Machine-learning estimates, not calculations

P63/mmc Ti(10-10) on R-3c Ni3C(01-12) by ML-estimated r2SCAN+rVV10 -> W_sep 5.42 J/m2
P4/mmm NbIr(110) deposited on Fd-3m SrPd2(100) by ML-estimated r2SCAN+rVV10 -> W_sep 3.54 J/m2
TiAl(101) in contact with MgWO4(−111) (wolframite structure) by ML-estimated r2SCAN+rVV10 (remark: this method failed a lab check: a work of adhesion's change between two substrates) -> W_sep 1.61 J/m2
Cmcm CrB(021) on Pm-3m HfRu(110) by ML-estimated r2SCAN+rVV10 -> W_sep 5.08 J/m2
I4/mmm Pt2Si(100) deposited on P6/mmm TiB2(0001) by ML-estimated r2SCAN+rVV10 -> W_sep 5.03 J/m2
Im-3m Na(110) on P2/c ZnWO4(110) by ML-estimated r2SCAN+rVV10 (remark: this method failed a lab check: work of separation) -> W_sep 1.69 J/m2
Fm-3m ZrO2(110) deposited on Cmcm TlI(010) by ML-estimated r2SCAN+rVV10 -> W_sep 0.6 J/m2
Pm-3m HfRu(100) on P63/mmc PtSb(10-10) by ML-estimated r2SCAN+rVV10 -> W_sep 3.37 J/m2
C2/c BiVO4(110) deposited on C2/c GdNbO4(110) by ML-estimated r2SCAN+rVV10 -> W_sep 1.41 J/m2
P63/mmc Re(0001) deposited on Fm-3m PbF2(111) by ML-estimated r2SCAN+rVV10 (remark: this method failed a lab check: work of separation) -> W_sep 0.85 J/m2
Fm-3m LaBi(100) on I41/amd Zr9S2(001) by ML-estimated r2SCAN+rVV10 -> W_sep 1.8 J/m2
P-3m1 HfS2(0001) on P21/m ZrS3(001) by ML-estimated r2SCAN+rVV10 -> W_sep 0.26 J/m2
Fm-3m YPo(100) deposited on Fm-3m Ag(100) by ML-estimated r2SCAN+rVV10 -> W_sep 1.26 J/m2
Fm-3m Ag(100) deposited on F-43m BAs(110) by ML-estimated r2SCAN+rVV10 (remark: this method failed a lab check: work of separation) -> W_sep 1.38 J/m2
Ca(001) in contact with NbC(110) (rock salt structure) by ML-estimated r2SCAN+rVV10 (remark: this method has passed no lab check, and failed one on pairs that react) -> W_sep 2.83 J/m2
Cmcm Zr3AlN(010) deposited on I41/a SrAu2O4(110) by ML-estimated r2SCAN+rVV10 (remark: this method failed a lab check: work of separation) -> W_sep 6.45 J/m2